Surrogate-model predictions

Compound; Functional; Remark; Result
Cmcm TiSi2(021) on Fm-3m Pb(100); ML-r²SCAN+rVV10; -; interface separation energy 1.27 J m-2
Nb3Au (110) [Pm-3n]/ScPO4 (100) [I4_1/amd]; ML-r²SCAN+rVV10; this method failed a lab check: work of separation; interface separation energy 1.42 J m-2
ZrMo2 (111) [Fd-3m]/HfO2 (111) [Fm-3m]; ML-r²SCAN+rVV10; this method failed a lab check: work of separation; interface separation energy 1.78 J m-2
RbI (100) [Fm-3m]/LaSF (001) [P4/nmm]; ML-r²SCAN+rVV10; -; interface separation energy 0.22 J m-2
AuSn4 (001) [Ccce]/ZrTe5 (010) [Cmcm]; ML-r²SCAN+rVV10; -; interface separation energy 0.34 J m-2
Ru4Si3 (001) [Pnma]/ScS (100) [Fm-3m]; ML-r²SCAN+rVV10; -; interface separation energy 2.01 J m-2
La (111) [Fm-3m]/CaAgAs (10-10) [P-62m]; ML-r²SCAN+rVV10; this method failed a lab check: work of separation; interface separation energy 2.17 J m-2
LaCd (110) [Pm-3m]/Ru5Si3 (110) [Pbam]; ML-r²SCAN+rVV10; -; interface separation energy 3.33 J m-2
P63/mmc Zr(0001) on R-3m RbLuSe2(0001); ML-r²SCAN+rVV10; this method failed a lab check: work of separation; interface separation energy 0.36 J m-2
GdSb (100) [Fm-3m]/Hg3S2Cl2 (100) [I2_13]; ML-r²SCAN+rVV10; this method failed a lab check: work of separation; interface separation energy 1.43 J m-2
DyH2 (111) [Fm-3m]/SnO2 (100) [P4_2/mnm]; ML-r²SCAN+rVV10; this method failed a lab check: work of separation; interface separation energy 2.59 J m-2
P42/mnm Ti2N(110) on P63/mmc Al5C3N(0001); ML-r²SCAN+rVV10; this method failed a lab check: work of separation; interface separation energy 2.59 J m-2
Ta (110) [Im-3m]/TiW (111) [Fd-3m] [bcc (111)]; ML-r²SCAN+rVV10; -; interface separation energy 4.61 J m-2
Pd13Te3 (100) [Fd-3m]/V3Si (100) [Pm-3n]; ML-r²SCAN+rVV10; -; interface separation energy 4.47 J m-2
RbErS2 (0001) [R-3m]/BAs (111)B [F-43m]; ML-r²SCAN+rVV10; -; interface separation energy 0.4 J m-2
Fe (110)–CaF2 (111) interface; ML-r²SCAN+rVV10; this method failed a lab check: a work of adhesion's change between two substrates; work of interfacial separation per unit area 0.65 J m-2
SmRh (111) [Pm-3m]/TiB2 (10-11) [P6/mmm]; ML-r²SCAN+rVV10; -; interface separation energy 3.39 J m-2
P4/mbm V3B2(100) on C2/m Ga2O3(100); ML-r²SCAN+rVV10; this method failed a lab check: work of separation; interface separation energy 2.74 J m-2
Pm-3m YbPd(111) on P63/mmc ScTe(10-10); ML-r²SCAN+rVV10; -; interface separation energy 1.28 J m-2
Zn (0001) [P6_3/mmc]/HfIr3 (100) [Pm-3m]; ML-r²SCAN+rVV10; -; interface separation energy 4.14 J m-2
YIr2 (111) [Fd-3m]/ScSe (100) [Fm-3m]; ML-r²SCAN+rVV10; -; interface separation energy 2.33 J m-2
MgCu2 (100) [Fd-3m]/CsPbBr3 (110) [Pm-3m]; ML-r²SCAN+rVV10; this method failed a lab check: work of separation; interface separation energy 0.73 J m-2
LaBO3 (101) [Pnma]/Ba2OTe (001) [P4/nmm]; ML-r²SCAN+rVV10; -; interface separation energy 0.9 J m-2
Pm-3m LaCd(100) on Cmce BaSiN2(010); ML-r²SCAN+rVV10; this method failed a lab check: work of separation; interface separation energy 0.58 J m-2
Pt2Si (112) [I4/mmm]/Ir (111) [Fm-3m]; ML-r²SCAN+rVV10; -; interface separation energy 3.81 J m-2
TiC (100) [Fm-3m]/LaPd3 (111) [Pm-3m]; ML-r²SCAN+rVV10; -; interface separation energy 1.89 J m-2
F-43m CdS(110) on P4/nmm LaOF(001); ML-r²SCAN+rVV10; -; interface separation energy 0.8 J m-2
Pm-3m CoGa(110) on Cmcm BaPd(010); ML-r²SCAN+rVV10; -; interface separation energy 1.39 J m-2
Mo3Si (100) [Pm-3n]/AlB2 (0001) [P6/mmm]; ML-r²SCAN+rVV10; -; interface separation energy 3.78 J m-2
GdNbO4 (110) [C2/c]/CdCl2 (0001) [R-3m]; ML-r²SCAN+rVV10; -; interface separation energy 0.4 J m-2
Fm-3m VN(100) on Pnma PtGe(011); ML-r²SCAN+rVV10; -; interface separation energy 1.38 J m-2
R-3m PtCoO2(0001) on Pbcn Rh2O3(001); ML-r²SCAN+rVV10; this method failed a lab check: work of separation; interface separation energy 4.1 J m-2